ML estimates for real and hypothetical materials (not simulated directly).

- Pmc2_1 ScAlN2(100) [wurtzite (11-20)]/P4/nmm SnO(001) junction: ML-r2SCAN+rVV10 with HSE06 band edges E_v(film) - E_v(substrate) -1.10 eV
- CsK8Rb2SbTe4 [I4/m]: ML-r²SCAN ion-clamped dielectric constant (r²SCAN) 4.20
- Fm-3m Pd(100)/Fm-3m LaP(100) interface: ML-r2SCAN+rVV10 with HSE06 band edges (remark: this method failed a lab check) φ_Bn -0.28 eV
- BaLaYO4(100) surface [Pca2_1]: ML-RPBE O adsorption energy (RPBE) 1.73 eV